Rough figures, taken from calculations and perturbed at random

According to approximate HSE06 hybrid DFT, the fluorine–titanium complex (F_C–Ti_Si) in 4H-SiC has a charge-state transition level (0/1−) referenced to the VBM of 3.05 eV.